Please note that all values here are machine-learned estimates of the indicated method's results, not actual calculations or measurements. Some random noise has been added.

As for the zinc-on-Ge substitution at the junction of Ca5Ge3 and Ge (100) (remark: an idealized interface), the interface segregation energy (referenced to the dopant inside the semiconductor, negative if the best interface site attracts it) with ML-DFT-r2SCAN comes out at about -0.9 eV.
Question: For a Cu–Ba defect pair (Cu_i–Ba_Si) in silicon (Si), what is the complex binding energy (neutral defects, positive if bound) in ML-DFT-HSE06? Answer: about 2.2 eV.
Next is the As-Li pair (As_O–Li_i) in rutile SnO2, where ML-DFT-HSE06 puts the Eb (positive if bound) for neutral defects at about 1.04 eV.
As for V_La–Cu_Al in rhombohedral LaAlO3 (R-3c), the complex binding energy (positive means attraction) for neutral defects with ML-DFT-HSE06 comes out at -0.5 eV.
In this work, the pairing energy for neutral defects (positive means attraction) for Se at the O position complexed with the Zr interstitial in wurtzite BeO at the ML-DFT-HSE06 level is 0.4 eV.
The value we adopt for the ML-DFT-HSE06 total neutral-cluster binding energy of the vacancy-centred SnBeV cluster in diamond cubic Si (Fd-3m) is 2.9 eV.
Note that the ML-DFT-r2SCAN interfacial dopant segregation energy for a substitutional indium atom sitting between the a-La0.6Al0.4O1.5 film and the Ge (100) surface (remark: an idealized interface; a learned potential made the glass) is about 0.0 eV.
For the Sb (0001)/CoSi (001) interface after the addition of an amount of manganese equivalent to 3/4 ML (remark: not checked against measurements), ML-DFT-r2SCAN gives the interfacial work of separation as 1.77 J m-2.
